ordered Cd0.5Zn0.5CN2 (I-42d) by ML-r²SCAN+rVV10 -> hole mass 2.4 m_e
Ag2 F8 Mo1 (C2/m) by ML-r²SCAN+rVV10 -> hole mass 2.6 m_e